Estimates, from a fitted model

# ML-estimated enthalpy of formation ΔH_f [eV atom⁻¹]; ML-estimated total thermal conductivity [W/(cm K)]
K3WN3: -0.54 0.0225
K2PbCl6 (Fm-3m): -1.5 0.0080
Y2LuIO4 (P4/mmm): -3.6 0.0307
LiH6Sb: 0.10 0.0214
BeGeH6: 0.16 0.0491
AgNbCl6 (P4_2/mcm): -1.2 0.0063
NaGa: -0.17 0.068
TaF2 (Fm-3m): -2.2 0.056